Estimated by a model fitted to DFT

## P-6m2 NbN(10-12) on I4/mmm Pt2Si(100)
ML-estimated r2SCAN+rVV10 results
work of separation: 3.86 J/m²

## NaTl-type LiGa (110)/cubic V3Si (100) junction
ML-estimated r2SCAN+rVV10 results
work of separation: 2.55 J/m²

## orthorhombic Ru5Si3 (010)/hexagonal AlN (10-10) junction
ML-estimated r2SCAN+rVV10 results
remark: this method failed a lab check: work of separation
work of separation: 2.37 J/m²

## bcc Ta (100)/orthorhombic IrSi (101) junction
ML-estimated r2SCAN+rVV10 results
work of separation: 4.53 J/m²

## Ce (001)/rock salt-type LiCl (110) interface
ML-estimated r2SCAN+rVV10 results
remark: this method failed a lab check: a work of adhesion's change between two substrates
work of separation: 0.6 J/m²

## Na (110)/β-YF3-type YF3 (111) interface
ML-estimated r2SCAN+rVV10 results
remark: this method failed a lab check: a work of adhesion's change between two substrates
work of separation: 0.6 J/m²

## orthorhombic YCuS2 (100)/cubic Si (100) junction
ML-estimated r2SCAN+rVV10 results
work of separation: 1.22 J/m²

## tetragonal MnPd (001)/orthorhombic PbZrO3 (001) junction
ML-estimated r2SCAN+rVV10 results
remark: this method failed a lab check: work of separation
work of separation: 1.64 J/m²

## Rh (001)/fluorite-type PbF2 (111) interface
ML-estimated r2SCAN+rVV10 results
remark: this method failed a lab check: a work of adhesion's change between two substrates
work of separation: 0.98 J/m²

## tetragonal Ni2B (110)/monoclinic CuNbO3 (110) junction
ML-estimated r2SCAN+rVV10 results
remark: this method failed a lab check: work of separation
work of separation: 1.66 J/m²

## tetragonal CoSn2 (101)/rhombohedral PtTe (0001) junction
ML-estimated r2SCAN+rVV10 results
work of separation: 0.72 J/m²

## orthorhombic AlInN2 (010) [wurtzite (10-10)]/rhombohedral MgTiO3 (01-12) junction
ML-estimated r2SCAN+rVV10 results
work of separation: 1.31 J/m²

## monoclinic AlNbO4 (110)/cubic RbH (110) junction
ML-estimated r2SCAN+rVV10 results
work of separation: 1.2 J/m²

## oP10-CrB4 (001)/orthorhombic PbBr2 (001) junction
ML-estimated r2SCAN+rVV10 results
remark: this method failed a lab check: work of separation
work of separation: 0.79 J/m²

## tetragonal Pd4Se (100)/tetragonal CuAu (101) junction
ML-estimated r2SCAN+rVV10 results
work of separation: 3 J/m²

## hexagonal Ru (0001)/trigonal Co2AlSi2 (0001) junction
ML-estimated r2SCAN+rVV10 results
work of separation: 4.35 J/m²